Formula & Symmetry & System & Method & Remark & Ionization potential [eV] \\
\hline
Sm5Ag5S6O4 & P43212 & (103) surface, from the bulk band edges & ML-HSE06 hybrid DFT & 4f levels left out & 5.56 \\